Estimates, from a fitted model

Columns: ML-estimated band gap [eV]; ML-estimated Debye temperature θ_D [kelvins]; ML-estimated volume per atom [Å³]; ML-estimated formation energy [eV/atom]
H10O8.46Se0.54 is 5.44 310 9.21 -0.8
Lu₀.₈Bi₀.₂AsO₄ is 4.39 386 12.93 -2.4
Cs₆Sb₂₄Se₁₁ is 1.09 143 34.8 -0.39
AgHfS₄Y is 1.90 236 22.9 -1.7
Ca₃.₃₅Pr₀.₅₉₄Ce₀.₀₆₆Bi₃ is 0.31 192 32.0 -1.0
As₂Cs₃In is 1.11 119 41.0 -0.57
InP₀.₂Sb₀.₈ is 0.24 214 32.2 -0.18
As₂CsS₆Sm is 2.27 193 26.9 -1.0
Bi0.1Dy0.9ZnAsO is 1.47 280 17.47 -1.9
B₂N₄Ni₄O is 2.06 514 9.69 -0.55
Gd₀.₀₈Lu₁.₉₂Sn₂O₇ is 4.86 481 12.39 -2.9
Br₇Cu₂Rb₃ is 1.60 130 31.8 -1.3
Ag6PSe5Cl is 1.59 147 22.9 -0.24
Br₄PdTl₂ is 1.44 108 34.2 -0.76
KSnP is 1.06 257 29.4 -0.46
Co₀.₉₄Fe₀.₀₆TiO₃ is 2.15 560 10.28 -2.5